{"compound": "O5 Sr1 Ti2(110) slab", "space_group": "Pmmn", "system": "from the bulk band edges", "method": "ML-r2SCAN", "ionisation energy [eV]": 6.57}
{"compound": "Ca3 O11 Te4(010) slab", "space_group": "P1̄", "system": "from the bulk band edges", "method": "ML-HSE06", "ionisation energy [eV]": 6.72}
{"compound": "P4 Pd1 Si3(101) slab", "space_group": "I4̄2m", "system": "from the bulk band edges", "method": "ML-HSE06", "ionisation energy [eV]": 5.59}
{"compound": "O8 P1 Sc1 Se2(012) slab", "space_group": "P2₁/c", "system": "from the bulk band edges", "method": "ML-HSE06", "ionisation energy [eV]": 8.46}
{"compound": "B2 Hf1 Mg1 O6(0001) slab", "space_group": "R3̄", "system": "from the bulk band edges", "method": "ML-HSE06", "ionisation energy [eV]": 6.89}
{"compound": "Zn4P2O", "space_group": "I4/mmm", "system": "(101) surface, from the bulk band edges", "method": "ML-r2SCAN+rVV10", "ionisation energy [eV]": 4.52}
{"compound": "BaSr2As2O8", "space_group": "R-3m", "system": "(0001) surface, from the bulk band edges", "method": "ML-HSE06", "ionisation energy [eV]": 5.79}
{"compound": "Ba3 O1 P3 Ta1(010) slab", "space_group": "Pnma", "system": "from the bulk band edges", "method": "ML-HSE06", "ionisation energy [eV]": 3.45}
{"compound": "Sc2(SeO4)3", "space_group": "R-3", "system": "(10-11) surface, from the bulk band edges", "method": "ML-HSE06", "ionisation energy [eV]": 9.64}
{"compound": "Ca3Fe2O5", "space_group": "P21", "system": "(301) surface, from the bulk band edges", "method": "ML-HSE06", "ionisation energy [eV]": 3.94}
{"compound": "Ga2 Mn3 O8(101̄) slab", "space_group": "C2/m", "system": "from the bulk band edges", "method": "ML-r2SCAN", "ionisation energy [eV]": 6.17}
{"compound": "C₁₃H₉IN₂O₂(201) slab", "space_group": "P1̄", "system": "from the bulk band edges", "method": "ML-r2SCAN", "ionisation energy [eV]": 5.63}
{"compound": "Lu2 O6 Sr3(110) slab", "space_group": "I4/mmm", "system": "from the bulk band edges", "method": "ML-HSE06", "ionisation energy [eV]": 4.61}
{"compound": "Y(OH)₃ (yttrium trihydroxide)", "space_group": "P6₃/m", "system": "(112̄0) face, from the bulk band edges", "method": "ML-HSE06", "ionisation energy [eV]": 6.54}
{"compound": "C₁₃H₁₆AgBrN₂(001) slab", "space_group": "P1̄", "system": "from the bulk band edges", "method": "ML-HSE06", "ionisation energy [eV]": 5.85}
{"compound": "BaP₂O₆ (barium metaphosphate)", "space_group": "P2₁/c", "system": "(112̄) face, from the bulk band edges", "method": "ML-HSE06", "ionisation energy [eV]": 9.10}
{"compound": "Ge1 Ni3 O5(010) slab", "space_group": "C2/m", "system": "from the bulk band edges", "method": "ML-r2SCAN+U+rVV10", "ionisation energy [eV]": 5.88}
{"compound": "Li2 S2 Se1 Si1(021) slab", "space_group": "Cmc2₁", "system": "from the bulk band edges", "method": "ML-r2SCAN+rVV10", "ionisation energy [eV]": 6.17}
{"compound": "Ba1 Cl7 Ta1(010) slab", "space_group": "P2₁/m", "system": "from the bulk band edges", "method": "ML-r2SCAN", "ionisation energy [eV]": 7.80}
{"compound": "FeV3O9", "space_group": "Cc", "system": "(010) surface, from the bulk band edges", "method": "ML-r2SCAN+U", "ionisation energy [eV]": 9.26}
{"compound": "Li1 O18 Re1 Sr7(0001) slab", "space_group": "P31m", "system": "from the bulk band edges", "method": "ML-HSE06", "ionisation energy [eV]": 5.46}
{"compound": "Ti4NbSbO13", "space_group": "P21212", "system": "(001) surface, from the bulk band edges", "method": "ML-r2SCAN", "ionisation energy [eV]": 7.85}
{"compound": "Al2 Ca1 P2(112̄1) slab", "space_group": "P6₃/mmc", "system": "from the bulk band edges", "method": "ML-HSE06", "ionisation energy [eV]": 3.77}
{"compound": "Ca2GeO4", "space_group": "I4/mmm", "system": "(001) surface, from the bulk band edges", "method": "ML-r2SCAN", "ionisation energy [eV]": 4.62}